Compound	Symmetry	Theory	IP [eV]
monoclinic B2SiO5(11-2)	No. 12	ML-DFT-r2SCAN	8.03